| formula | space group | case | theory | remark | result |
|---|---|---|---|---|---|
| Zn₃MoN₄ | Pmn2₁ | zinc vacancy migration, ion charge: 2, path: the easiest | ML-r2SCAN on a learned potential's paths | - | barrier height for migration 1.21 eV |
| Tm₃Pt₃Sb₈(101) surface | Immm | - | ML-DFT-r2SCAN | - | electron work function 4.34 eV |
| CuAu(101) deposited on SrHfO₃(001) | - | - | ML-r2SCAN+rVV10 with HSE06 band edges | - | ΦBn 2.47 eV |
| B₂O₃ | Ia3̄ | boron vacancy migration, ion charge: 3, path: the easiest | ML-HSE06 on a learned potential's paths | - | barrier height for migration 1.29 eV |
| AuBiF₆ | P1̄ | - | ML-DFT-r2SCAN | - | electron band mass 3.7 mₑ |
| Nb₄Cr₃InSe₁₆(203̄) surface | C2 | - | ML-RPBE | - | energy of sulfur adsorption with the revised Perdew–Burke–Ernzerhof (RPBE) functional 0.16 eV |
| ErAgTe2 | R-3c | - | ML-HSE06 + spin-orbit coupling | - | electron band mass 0.56 mₑ |
| Co₇Ge | P4₂/mmc | - | ML-DFT-r2SCAN | - | elastic shear modulus 73 GPa |
| CdTe(110) on BaSnO₃(110) | - | - | ML-r2SCAN+rVV10 with HSE06 band edges | - | valence band lineup (film measured from the substrate) 2.30 eV |
| ZrTiSi | P21/c | - | ML-DFT-PBEsol | - | intrinsic resistivity at 300 K 50 μΩ·cm |
| Mg₆Sc₃Ta₃Cu₆N₁₄ | P2/m | - | ML-DFT-HSE06 | - | estimated E_gap 1.09 eV |
| bilayer of CrOCl | - | - | ML-r2SCAN+rVV10 | this method failed a lab check | energy per unit area required to separate the layers 0.238 J m⁻² |
| Y₂Zr₃S₉ | P2₁3 | neutral V_S center, S-rich | ML-r2SCAN+rVV10 | - | defect formation enthalpy ΔHf 3.68 eV |
| ZnSiN₂ | Pna2₁ | Al_Zn center | ML-r2SCAN with HSE06 band edges | further charges may be stable | ε(0/1-) − Ev 4.76 eV |
| TiNbO4 | I41md | - | ML-r2SCAN+U | without LO-TO splitting | top zone-centre optical mode 811 cm-1 |
| W₂Ni₃Si(101̄0) surface | P6₃/mmc | - | ML-DFT-r2SCAN | - | electron work function 4.87 eV |
| V₃WSe₈ | Cm | - | ML-r2SCAN+rVV10 | without LO-TO splitting | top zone-centre optical mode 361 cm-1 |
| LaGeRu(010) surface | Cmcm | - | ML-DFT-r2SCAN | - | electron work function 2.16 eV |
| La₂Ti₂O₇(110) surface | Fd3̄m | - | ML-DFT-r2SCAN | - | valence band maximum below the vacuum level 5.60 eV |
| Ca₂Y₆Al₃Ga₉Cu₄(001) surface | Imm2 | - | ML-DFT-r2SCAN | - | electron work function 2.69 eV |
| Si₀.₆₂Mg₀.₁₇Y₀.₁₁Al₀.₁O₁.₀₁N₀.₄₈ glass | - | - | ML-DFT-r2SCAN | a learned potential made the glass | DC dielectric constant 8.6 |
| Si | Im3̄m | diffusion of interstitial silicon, path: the easiest | ML-r2SCAN on a learned potential's paths | - | barrier height for migration 0.17 eV |
| bilayer of FeS | - | - | ML-r2SCAN+rVV10 | this method failed a lab check | energy per unit area required to separate the layers 0.329 J m⁻² |
| BaRuO(IrO3) | Pnma | (100) surface | ML-DFT-r2SCAN | - | surface energy per unit area 0.93 J m⁻² |